Learned estimates of DFT results for real and hypothetical materials:

[ML-r2SCAN with spin–orbit coupling] BaTa₂CuRe₂O₁₄ (space group No. 14): r2SCAN gap with SOC = 1.54 eV
[ML-r²SCAN] NbGaSn2 (space group I4mm): atomisation energy per atom including spin-orbit effects = 3.88 eV per atom
[ML-r²SCAN] ZrPd₂ (space group No. 194): incompressibility K = 162 GPa
[ML-r²SCAN] Y₅In₉Pd₂₀Rh₆ (space group No. 139): energy of the lowest plasmon mode = 11.1 eV
[ML-r2SCAN+rVV10] CuZn(110) coating on NbB(010): metal–substrate distance = 2.17 Å
[ML-r²SCAN] V5Ta5Si6 (space group Amm2): longitudinal wave velocity = 6.22 km/s
[ML-r²SCAN] CaPt₃AgSi (space group No. 191): C12 = 92 GPa
[ML-r2SCAN+U] NiCl2SiO4 (space group P2/m), at 300 K: κph = 6.9 W/(m·K)
[ML-r2SCAN with spin–orbit coupling] C₈H₂Na₅La₅O₉ (space group No. 2): spin splitting ΔEVB = 0.00 meV
[ML-r²SCAN] BaHB₉O₁₅ (space group No. 161): r2SCAN gap without SOC = 6.46 eV
[ML-r2SCAN+rVV10] PtTeS (space group No. 160): cohesive energy = 4.23 eV per atom
[ML-r2SCAN shifted to the HSE06 gap] Ni₂YTaO₆ (space group No. 14): refractive index in the long-wavelength limit = 2.11
[ML-r²SCAN] AgHg2MnS4 (space group I-42m): C33 = 67 GPa
[ML-r²SCAN] Zr₆CoO₂ (space group No. 189): incompressibility K = 151 GPa
[ML-r2SCAN+rVV10] BiInS (space group No. 12): lattice vibrational free energy at 1000 K = -488 meV/atom
[ML-r²SCAN] V₂₀Mo₂Ru₃Rh₄W₃ (space group No. 139): interband imaginary permittivity ε″ at 0.5 eV = 105